The following values are all machine-learning estimates of the named functional's results, rather than calculations or measurements. Some random noise has been added.

When Sb on Si's site next to interstitial Mn in diamond cubic Si (Fd-3m) is treated with ML-estimated HSE, the pairing energy (isolated defects minus complex) for neutral pair from neutral constituents is 0.37 eV.
The table lists the ML-estimated HSE E$_{bind}$ (neutral pair from neutral constituents, positive = bound) for a hydrogen-on-silicon substitution next to a nitrogen-on-silicon substitution (H$_{\mathrm{Si}}$–N$_{\mathrm{Si}}$) in zinc-blende Si$_{0.5}$Ge$_{0.5}$ (ordered alloy) as 1.2 eV.
The ML-estimated HSE prediction for the binding energy (positive if they attract) (between neutral defects) of a vacancy of Si next to Hf on Si's site in zinc-blende SiGe (F-43m, an ordered alloy) is 2.52 eV.
ML-estimated HSE predicts the total binding energy (energy released on assembling the neutral cluster from isolated neutral defects) for a vacancy decorated with two Ga and one S on adjacent substitutional sites in diamond cubic silicon to be 5.7 eV.
The ML-estimated HSE data give the binding energy (energy cost of separating the pair) for neutral pair from neutral constituents for the O_{Ge}-Mg_{Si} associate in zinc-blende GeSi (F-43m, ordered alloy structure) as 2.4 eV.
The vacancy-dopant cluster binding energy (amount by which the neutral cluster lies below all its isolated neutral parts) obtained with ML-estimated HSE for a single Se2In2V defect in Ge (germanium) is 6.07 eV.
System: a pair made of interstitial S and interstitial Ni in Si; functional: ML-estimated HSE; binding energy (positive if they attract) (between neutral defects): about 1.4 eV.
Entry for interstitial ruthenium attached to a cluster of one Se substituted next to a vacancy in germanium: ML-estimated HSE interstitial trapping energy (energy before capture minus energy after, neutral charge states throughout) = about 3.08 eV.
The ML-estimated HSE value of the E_bind (neutral pair from neutral constituents, positive if bound) for the B–Fe complex (B_i–Fe_i) in zinc-blende Si0.5Ge0.5 (modeled as an ordered alloy) is 2.26 eV.
Q: What is the ML-estimated HSE association energy for neutral pair from neutral constituents (positive if bound) for the Nb-Au pair (Nb_i–Au_i) in diamond cubic silicon (#227)? A: about 0.8 eV.
For S on Si's site next to S on Si's site in zinc-blende SiGe (F-43m, an ordered alloy), we find the ML-estimated HSE Eb (positive = bound) for neutral pair from neutral constituents to be 0.74 eV.
Next is the (Mo$_{i}$–F$_{Ge}$) defect complex in diamond-cubic Ge, where ML-estimated HSE puts the pair binding energy (energy released on pairing) for neutral defects at 2.2 eV.
The table lists the ML-estimated HSE interstitial-to-cluster binding energy for an extra cobalt atom between lattice sites bound to the vacancy-centred Ga3V cluster in diamond-cubic Ge (remark: all defects neutral) as 3.0 eV.
